Output of a DFT surrogate for materials that may not exist (not first-principles results):

| Compound | Space group | Theory | Surface energy σ [J/m2] |
|---|---|---|---|
| tetragonal Fe2CuBe2Ga (100) surface | P4/mmm | ML-DFT-r2SCAN | 2.04 |